Estimated by a model fitted to DFT

compound  functional  remark  work of separation per unit area [J m-2]
hexagonal MgB2(10-11)/cubic MgAg(111)  estimated r2SCAN+rVV10  -  1.76
W(111) (Im-3m)/tetragonal BaMoO4(001)  estimated r2SCAN+rVV10  this method failed a lab check: work of separation  1.97